Estimates for ideal, clean interfaces

interface between Zr (0001) and Ta-terminated ε-Fe2N-structured Ta₂N (0001) by ML-estimated r2SCAN+rVV10 (remark: this method has passed no lab check, and failed one on pairs that react) -> work of interfacial separation per unit area 4.51 J/m2
P4/mmm NbRu(101) on Pm-3m BaMoO3(100) by ML-estimated r2SCAN+rVV10 -> interface separation energy 3.07 J/m2
I4/mcm Hf2Si(211) on Cmce P(010) by ML-estimated r2SCAN+rVV10 (remark: this method failed a lab check: work of separation) -> interface separation energy 2.13 J/m2
Ir (110)/Cu₃Al (001) by ML-estimated r2SCAN+rVV10 -> interface separation energy 4.4 J/m2
LaSe (100)/InGaAs₂ (100) [zincblende (110)] by ML-estimated r2SCAN+rVV10 (remark: this method failed a lab check: work of separation) -> interface separation energy 1.14 J/m2
ThTe (111)/Th (100) by ML-estimated r2SCAN+rVV10 -> interface separation energy 1.72 J/m2
Sr₂ZnN₂ (110)/RbF (100) by ML-estimated r2SCAN+rVV10 -> interface separation energy 0.41 J/m2
TiIr₃ (111)/LaMg₂ (111) by ML-estimated r2SCAN+rVV10 -> interface separation energy 3.4 J/m2
Hf₅Si₃ (101̄0)/CrB₄ (101) by ML-estimated r2SCAN+rVV10 -> interface separation energy 4.01 J/m2
W₂B (101)/AgInSe₂ (110) by ML-estimated r2SCAN+rVV10 (remark: this method failed a lab check: work of separation) -> interface separation energy 2.39 J/m2
Cr₂O₃ (101̄1)/BaSb₂O₆ (101̄1) by ML-estimated r2SCAN+rVV10 -> interface separation energy 1.14 J/m2
Ge (111)/SrMg₂Sb₂ (0001) by ML-estimated r2SCAN+rVV10 -> interface separation energy 1.07 J/m2